1. MoB2Te4 [#160]: ML-hybrid DFT (HSE06) predicted energy band gap 1.36 eV
2. InAl4As5 [C2]: ML-G0W0 with spin-orbit coupling predicted energy band gap 2.34 eV
3. Na3GaS3 [P1]: ML-hybrid DFT (HSE06) predicted energy band gap 3.83 eV
4. KRb2Fe3S6 [#25]: ML-hybrid DFT (HSE06) predicted energy band gap 2.36 eV
5. VO(ThO4)·6H2O [#2]: ML-hybrid DFT (HSE06) predicted energy band gap 4.93 eV
6. MgSn2O5 [#63]: ML-DD-r2SCANH with spin-orbit coupling predicted energy band gap 5.10 eV
7. Ca5In2As6 [#55]: ML-hybrid DFT (HSE06) predicted energy band gap 0.82 eV
8. Ca2GaPSb [#59]: ML-hybrid DFT (HSE06) predicted energy band gap 0.00 eV